ML estimates for possibly hypothetical materials (not simulated directly).

ML-r²SCAN+rVV10 with HSE06 band edges run on Pm-3m ScF3(110) on C2/c BiVO4(010) finished: VBO (film − the substrate) = -2.94 eV
ML-r²SCAN+rVV10 run on BaSrIn2Cu2S6 in C2/c, (001)-oriented surface finished: surface formation energy = 0.62 J m⁻²
ML-DFT (r2SCAN) run on amorphous Ti0.71Ta0.17Si0.12Ox (remark: a learned potential made the glass) finished: static dielectric constant = 22.2
ML-DFT (r2SCAN) run on La4Zr12Zn15Ga6Cu3 in P1 finished: bare plasma frequency ω_pl = 1.72 eV
ML-DFT (r2SCAN) run on Re3Ni in P63/mmc, point defect Vac_Re[0], in the rhenium-rich limit finished: defect formation enthalpy ΔH_f = 2.97 eV
ML-DFT (r2SCAN) run on ZnBe2S3 in P1 finished: electronic part of the relative permittivity (ε_el) = 5.16
ML-hybrid DFT (HSE06) run on K2UGeO6 in P21/m finished: estimated bandgap energy = 4.11 eV
ML-r²SCAN+rVV10 with HSE06 band edges run on hexagonal CrSb(10-10)/orthorhombic GeS(100) stack (remark: this method failed a lab check) finished: electron barrier height = 1.04 eV
ML-hybrid DFT (HSE06) run on LaTa3O9 in C2/m (remark: without LO-TO splitting) finished: highest Γ-point phonon frequency = 957 cm-1
ML-r²SCAN+U and HSE06 run on Li8Ca12Mn3O22 in C2/m finished: electronic part of the relative permittivity (ε_el) = 3.72
ML-r²SCAN+rVV10 run on Co3PdTe4 in P-42m finished: incompressibility = 39.7 GPa
ML-r²SCAN+rVV10 with HSE06 band edges run on trigonal BaMg2As2(0001)/orthorhombic LaOS(111) heterointerface finished: VBO (film − the substrate) = 0.53 eV
ML-r²SCAN+U run on Mg3MoO6 in Cmce finished: E_f = -2.59 eV/atom
ML-DFT (r2SCAN) run on Nb5VMn4 in P4/mmm finished: estimated bandgap energy = 0.00 eV
ML-r²SCAN with HSE06 band edges run on gamma-manganese tetraphosphide, point defect C_P, growth conditions giving the lowest defect formation energy (remark: further charges may be stable) finished: formation energy (E_F = E_g/2) = 1.96 eV
ML-hybrid DFT (HSE06) run on BaZn(TeO3)Cl2 in Pnma, (102) surface, from the bulk band edges finished: ionization energy = 7.61 eV